Properties predicted by machine learning (not simulated directly).

[ML-r2SCAN and r2SCAN+rVV10] triclinic Rb2KPdO2 (P1): static permittivity = 9.2
[ML-r2SCAN] cubic LiScSi (F-43m): shear modulus = 36.9 GPa
[ML-r2SCAN+rVV10] cobalt disilicide (110) contact to 1L tungsten disulfide: unrelaxed work of separation = 0.45 J/m²
[ML-r2SCAN] orthorhombic ThGe(010) slab (Cmcm): surface energy = 1.03 J/m²
[ML-r2SCAN] orthorhombic Cu2NiO4(011) slab (Imma): work function = 5.65 eV
[ML-r2SCAN+rVV10] B0.49Si0.38Ge0.13O1.755 glass (remark: a learned potential made the glass): density = 2.25 g/cm³
[ML-r2SCAN+rVV10 with HSE06 band edges] tungsten(111) contact to 1L arsenene (remark: this method failed a lab check): electron barrier = 1.19 eV
[ML-r2SCAN] tetragonal LaNi9In2 (P4/mbm): energy of formation = -0.17 eV per atom
[ML-r2SCAN with HSE06 band edges] monoclinic Sr2Bi2O5 (P2_1/m), fluorine atom occupying an oxygen lattice site (remark: further charges may be stable): transition level above valence band (0/-1) = 2.87 eV
[ML-r2SCAN+rVV10] triclinic B4Mo2H8ClO (P-1): energy of formation = -0.37 eV per atom
[ML-r2SCAN+rVV10] triiron aluminide (111)/yttrium dihydride (111) (remark: this method failed a lab check): work of separation = 2.34 J/m²
[ML-r2SCAN] tetragonal Ti2WHg (P4/mmm): energy of formation = -0.12 eV per atom
[ML-r2SCAN] tetragonal BaLi3In4Au5(101) slab (P4/mmm): surface energy = 0.70 J/m²
[ML-r2SCAN+rVV10] triclinic Y2SbO5 (P1): energy of formation = -3.05 eV per atom
[ML-RPBE] Mn3Ni2RhP3 (Amm2), (015) surface: adsorption energy of N by RPBE = -0.04 eV
[ML-r2SCAN+rVV10] gallium(010) deposited on ditantalum silicide (101) (CuAl2 type) (remark: this method failed a lab check): work of separation = 3.07 J/m²